crystal & space group & functional & formation energy [eV/atom] \\
\hline
Sc$_{4}$MgCu$_{3}$ & P4/mmm & ML-r2SCAN meta-GGA & -0.17 \\
NaLiWO4 & Pnma & ML-r2SCAN meta-GGA & -2.36 \\